compound & space group & functional & m$_h$* [m0] \\
\hline
Ba$_3$CeMgSe$_6$ & R-3c & ML-r2SCAN+rVV10 & 2.29 \\
Cs$_2$TcH$_9$ & P-62m & ML-DFT-r2SCAN & 11.8 \\
Cu$_2$Mn$_3$O$_8$ & P6$_3$mc & ML-r2SCAN+U & 4.9 \\
CaInIO$_6$ & P-31c & ML-r2SCAN+U & 7.9 \\
Na$_2$LiBi & P6$_3$/mmc & ML-DFT-r2SCAN & 0.69 \\
Mg$_2$Pd$_3$Ti$_2$O$_{12}$ & P2/m & ML-r2SCAN+U & 3.22 \\
C$_{20}$H$_{19}$ClN$_2$O & P1 & ML-r2SCAN+rVV10 & 10.8 \\
NaLaZr2N4 & Cmcm & ML-DFT-r2SCAN & 1.04 \\